{"compound": "Fm-3m ZrB12(111) on Cmcm Sr3Sn2O7(001)", "method": "ML-r2SCAN+rVV10 with HSE06 band edges", "remark": "this method failed a lab check", "φ_Bn [eV]": 0.3}
{"compound": "SiO(SO₄)", "space_group": "Pnma, orthorhombic", "system": "(1 0 0) facet, from the bulk band edges", "method": "ML-DFT-HSE06", "ionization potential [eV]": 11.0}
{"compound": "SrZr6GaSn3", "space_group": "Pmmm", "method": "ML-DFT-PBEsol", "E_f [eV atom⁻¹]": -0.5}
{"compound": "amorphous Sb13Ge18Te69", "method": "ML-r2SCAN+D3", "remark": "a learned potential made the glass", "predicted electronic band gap ignoring tail states [eV]": 0.9}
{"compound": "SrTiO₃/LaAl₀.₂₅Sc₀.₇₅O₃ heterostructure, (001) orientation, at the in-plane lattice constant of SrTiO₃", "method": "an ML model of a dielectric-dependent hybrid + spin-orbit coupling", "remark": "this method failed a lab check", "barrier height for electrons going from SrTiO₃ to LaAl₀.₂₅Sc₀.₇₅O₃ [eV]": 2.7}
{"compound": "ScGa/InGaP₂(001)", "method": "ML-r2SCAN with HSE06 band edges", "remark": "this method failed a lab check", "φ_Bn [eV]": 0.6}
{"compound": "Ba3Cd on amorphous HfO2", "method": "ML-DFT-r2SCAN", "remark": "a learned potential made the glass", "unrelaxed W_ad [J m⁻²]": 2.4}
{"compound": "In₀.₀₆₂₅Al₀.₉₃₇₅Sb/Hg₀.₂₅Zn₀.₇₅Te heterostructure, (110) orientation, at the in-plane lattice constant of GaSb", "method": "ML-HSE06 + spin-orbit coupling", "remark": "this method failed a lab check", "barrier height for holes going from In₀.₀₆₂₅Al₀.₉₃₇₅Sb to Hg₀.₂₅Zn₀.₇₅Te [eV]": 0.2}
{"compound": "Fm-3m Pt(110) on C2/m In2Si2O7(110)", "method": "ML-r2SCAN+rVV10 with HSE06 band edges", "remark": "this method failed a lab check", "φ_Bn [eV]": 1.4}
{"compound": "TbCoSi (terbium cobalt silicide)", "space_group": "P4/nmm, tetragonal", "system": "(1 0 2) facet", "method": "ML-DFT-r2SCAN", "E_vac − E_F [eV]": 3.7}
{"compound": "CdZnGe₂P₄", "space_group": "P1, triclinic", "method": "ML-r2SCAN+rVV10", "average electron effective mass [m_e]": 0.3}
{"compound": "N₁₈H₁₆Ge", "space_group": "C2/c, monoclinic", "method": "ML-DFT-HSE06", "predicted E_g [eV]": 5.4}
{"compound": "AuCu3 on 6H-SiC(000-1)", "method": "ML-DFT-r2SCAN", "areal energy density of the interface [J m⁻²]": 1.6}
{"compound": "Al₂(Ac₃O₇)(OH)", "space_group": "Pnma, orthorhombic", "system": "(0 1 1) facet, from the bulk band edges", "method": "ML-DFT-r2SCAN", "ionization potential [eV]": 5.2}
{"compound": "amorphous SiO₂/HfO₂ interface modified by an oxide layer of 50 at.% Ca and 50 at.% Ga on a cation basis", "method": "ML-DFT-r2SCAN", "remark": "a learned potential made the glass; this method failed a lab check; the HfO2 is largely crystalline", "V_th shift [V]": -0.46}
{"compound": "Ru₉Ga₇Sb₈ (ruthenium gallium antimonide)", "space_group": "Fm-3m, cubic", "system": "(1 1 1) facet", "method": "ML-BEEF-vdW, on RPBE's structures", "BEEF-vdW oxygen adsorption energy E_ads [eV]": 0.3}
{"compound": "Ba-Ca-Mg compound Ba₂Ca₈Mg", "space_group": "P4/mmm, tetragonal", "system": "(1 1 2) facet", "method": "ML-r2SCAN+rVV10", "surface energy per unit area [J m⁻²]": 0.5}
{"compound": "CdBaS₂ (cadmium barium sulfide)", "space_group": "Pna2₁, orthorhombic", "system": "native cadmium interstitial (Cdᵢ), under the most favorable growth conditions for the defect", "method": "ML-r2SCAN with HSE06 band edges", "remark": "further charges may be stable", "E_form (E_F at midgap) [eV]": 0.9}
{"compound": "Bi₂Se₃O₁₀(110) (C2/c) covered by SrTl(110) (Pm-3m)", "method": "ML-r2SCAN+rVV10 with HSE06 band edges", "remark": "this method failed a lab check", "φ_Bn [eV]": 0.7}
{"compound": "Co₂Te₃ (cobalt telluride)", "space_group": "R-3, rhombohedral", "system": "(10-14) facet", "method": "ML-rev-vdW-DF2", "surface energy per unit area [J m⁻²]": 0.6}
{"compound": "film of TiC(100) (Fm-3m) on Al₂TiO₅(010) (Cmcm)", "method": "ML-r2SCAN+rVV10", "remark": "this method failed a lab check", "separation work [J m⁻²]": 0.9}
{"compound": "Ga₂GeTe₄", "space_group": "I4, tetragonal", "method": "ML-r2SCAN+rVV10", "hole effective mass [m_e]": 0.5}
{"compound": "PdTe/4H-SiC(0001)", "method": "ML-r2SCAN with HSE06 band edges", "remark": "this method failed a lab check", "φ_Bn [eV]": 1.2}
{"compound": "CeCdF₆ (cerium cadmium fluoride)", "space_group": "R-3, rhombohedral", "method": "ML-DD-r2SCANH with spin-orbit coupling", "predicted E_g [eV]": 7.9}
{"compound": "Pr-Ru-Rh compound Pr₄RuRh", "space_group": "C2/c, monoclinic", "method": "ML-DFT-r2SCAN", "remark": "4f levels left out", "predicted E_g [eV]": 0.0}
{"compound": "Ta₁₁PtSi₂₄ (tantalum platinum silicide)", "space_group": "C2, monoclinic", "method": "ML-DFT-r2SCAN", "predicted E_g [eV]": 0.0}
{"compound": "BaMoUO₆ (barium molybdenum uranium oxide)", "space_group": "P312, trigonal", "method": "ML-r2SCAN+U", "bulk modulus B [GPa]": 88}
{"compound": "Cs₂Hg₃S₄ (cesium mercury sulfide)", "space_group": "Ibam, orthorhombic", "method": "ML-DFT-HSE06", "electronic part of the relative permittivity (ε_el)": 4.8}
{"compound": "La-Co-Cu compound La₂CoCu", "space_group": "P2₁/m, monoclinic", "system": "(1 0 0) facet", "method": "ML-DFT-r2SCAN", "surface energy per unit area [J m⁻²]": 0.7}
{"compound": "ordered K₀.₅Li₀.₅F(0 0 1) surface", "space_group": "C2/c, monoclinic", "system": "from the bulk band edges", "method": "ML-DFT-r2SCAN", "ionization potential [eV]": 7.5}
{"compound": "Al₀.₆₂₅Ga₀.₃₇₅As/Al₀.₆₈₇₅Ga₀.₃₁₂₅As₀.₆₂₅Sb₀.₃₇₅ heterostructure, (001) orientation, at the in-plane lattice constant of In₀.₆₂₅Ga₀.₃₇₅P", "method": "ML-HSE06 + spin-orbit coupling", "remark": "this method failed a lab check", "barrier height for electrons going from Al₀.₆₂₅Ga₀.₃₇₅As to Al₀.₆₈₇₅Ga₀.₃₁₂₅As₀.₆₂₅Sb₀.₃₇₅ [eV]": 0.0}
{"compound": "Al-Ru-Pb compound Al₆RuPb₂", "space_group": "P-62m, hexagonal", "system": "(10-10) facet", "method": "ML-DFT-r2SCAN", "E_vac − E_F [eV]": 4.1}